Estimates for ideal, clean interfaces

hexagonal Nb4AlC3(0001)/fluorite-type NiSi2(110) was studied in ML-r2SCAN+rVV10, where its work of separation equals 4.1 J/m².
P4/mmm MnIr(112) on P63/mmc Mg(0001) was studied in ML-r2SCAN+rVV10, where its work of separation equals 2.94 J/m².
Cmcm FeAl6(100) on Fm-3m CsH(110) was studied in ML-r2SCAN+rVV10 (remark: this method failed a lab check: work of separation), where its work of separation equals 1.11 J/m².
C2/m CuAl(001) on Fd-3m MgAl2O4(110) was studied in ML-r2SCAN+rVV10 (remark: this method failed a lab check: work of separation), where its work of separation equals 1.64 J/m².
Within ML-r2SCAN+rVV10, SnSe(111) (Cmcm)/cubic SrO(100) is found to have a work of separation of 0.67 J/m².
tetragonal Ti5Se4(100)/tetragonal TaTe4(100) was studied in ML-r2SCAN+rVV10, where its work of separation equals 0.6 J/m².
L12 NbRh3(100)/body-centered tetragonal In(110) was studied in ML-r2SCAN+rVV10, where its work of separation equals 3.23 J/m².
Within ML-r2SCAN+rVV10, Ca(001) on S-ended Ti2SC(0001) (211 MAX structure) (remark: this method has passed no lab check, and failed one on pairs that react) is found to have a work of separation of 2.67 J/m².
Within ML-r2SCAN+rVV10, Pnma Pd3B(001) on R-3m Ti5Al2C3(0001) is found to have a work of separation of 4.36 J/m².
Within ML-r2SCAN+rVV10, cubic BaZrO3(110)/cubic SnF3(100) is found to have a work of separation of 1.36 J/m².
P63/mmc Ru2B3(10-10) on I41/amd Sn(100) was studied in ML-r2SCAN+rVV10, where its work of separation equals 2.16 J/m².
the Zr(0001)/Sb2O3(100) (valentinite structure) interface was studied in ML-r2SCAN+rVV10 (remark: this method failed a lab check: a work of adhesion's change between two substrates), where its work of separation equals 1.36 J/m².